Neural-network predictions for real and hypothetical materials (not calculations)

We ran ML-r2SCAN+U on monoclinic V4TiO5 (space group P21/c) and found that its K0 is 176 GPa.
When crystalline HfNbC2 on amorphous Al2O3 with 7 O/nm² between them is calculated with ML-DFT-r2SCAN (remark: a learned potential made the glass; this method failed a lab check), the metal gate effective work function is 4.23 eV.